Machine-learning estimates, not calculations

surrogate r²SCAN+rVV10 predicts that an I4$_{1}$/amd Mo$_{2}$N(001)/Pm$\bar{3}$m RuAl(100) junction has a work of separation W$_{sep}$ of 6.05 J/m².
surrogate r²SCAN+rVV10 predicts that a Fm$\bar{3}$m PbSe(110)/P6$_{3}$mc CdSe(11$\bar{2}$0) junction has a work of separation W$_{sep}$ of 0.41 J/m².
surrogate r²SCAN+rVV10 gives Ta(110) on TaB(111) (CrB structure) (remark: this method has passed no lab check, and failed one on pairs that react) a work of separation W$_{sep}$ of 5.17 J/m².
surrogate r²SCAN+rVV10 predicts that a F$\bar{4}$3m InP(110)/F$\bar{4}$3m AlSb(100) junction has a work of separation W$_{sep}$ of 1.22 J/m².
surrogate r²SCAN+rVV10 predicts that a R$\bar{3}$m PdCoO$_{2}$(0001)/P6$_{3}$/mmc Ho(10$\bar{1}$0) junction has a work of separation W$_{sep}$ of 5.95 J/m².
surrogate r²SCAN+rVV10 predicts that a P6$_{2}$22 NbGe$_{2}$(10$\bar{1}$0)/R$\bar{3}$c AlF$_{3}$(11$\bar{2}$0) junction (remark: this method failed a lab check: work of separation) has a work of separation W$_{sep}$ of 0.92 J/m².
surrogate r²SCAN+rVV10 gives a Fm$\bar{3}$m LaTe(100)/Pm$\bar{3}$m SrTiO$_{3}$(100) junction (remark: this method failed a lab check: work of separation) a work of separation W$_{sep}$ of 1.24 J/m².
surrogate r²SCAN+rVV10 predicts that a P6$_{3}$/mmc Tc(0001)/Pnma LaBO$_{3}$(100) junction (remark: this method failed a lab check: work of separation) has a work of separation W$_{sep}$ of 1.45 J/m².